Estimates, from a fitted model

# ML-estimated volume per atom V₀ [Å³]; ML-estimated Debye temperature [kelvin]; ML-estimated formation enthalpy [eV/atom]; ML-estimated room-temperature thermal conductivity [W/(m K)]
Te2As2O9 (P2_1/c) is 14.0 322 -1.3 3.03
SbSeO is 21 203 -0.8 1.62
Ba2Cu2Eu3O12Pd2 (I4/mmm) is 13.1 331 -2.2 3.03
SrPSe2O9 (Pna2_1) is 13.8 346 -1.8 1.49
barium lithium niobium oxide (Ba3Li6Nb2O11) is 12.6 416 -2.8 1.42
Ti5Si3N is 13.7 628 -1.1 16.3
KC5As2O9Br2H13 is 11.9 245 -0.76 1.09
LiMnH4C2BrO6 is 11.4 329 -1.4 1.36
cesium zinc cadmium bromide (CsZn0.7Cd0.3Br3) is 35 126 -1.6 0.401
lanthanum niobium samarium oxide (La2Nb2SmO) is 23 198 -1.0 4.26
neodymium vanadium silver sulfide (NdV2Ag3S8) is 21 228 -0.9 0.59
Ba3Fe2Ge3O12 is 15.5 367 -2.4 2.88
LiLa4V3Co2O16 is 12.8 412 -2.9 1.96
barium gallium oxide (BaGa2O4) is 15.5 356 -2.6 3.67
TiNbOCl7 is 26 184 -1.8 0.98
CsAl2FeAg2S6 is 24 227 -1.0 0.86
Y2Fe3Cu9P7 is 13.7 382 -0.56 1.93
strontium lutetium zinc oxide (Sr3Lu2Zn5O11) is 13.4 386 -2.7 2.64
PrTa10Nb2Al2Au4 is 18.1 254 -0.22 8.9
lutetium manganese cobalt germanide (LuMn5.4Co0.6Ge6) is 14.7 455 -0.31 3.39
zinc mercury selenide (Zn0.17Hg0.83Se) is 27 159 -0.31 0.80
Na3Li6ZnGa3F20 is 10.9 433 -3.0 2.07
SrEuO2 (R-3m) is 17.1 363 -3.2 2.78
Ce2BaMnSe5 is 27 212 -1.9 0.81